A fitted model's guesses for known or invented materials (not calculations).

ML GaS on a VTe<sub>2</sub> electrode was studied in ML-r2SCAN+rVV10 with HSE06 band edges (remark: this method failed a lab check), where its electron barrier equals 1.2 eV.

Within ML-r2SCAN+rVV10 with HSE06 band edges, monolayer SnO on Al(100) (remark: this method failed a lab check) is found to have an electron barrier of 1.7 eV.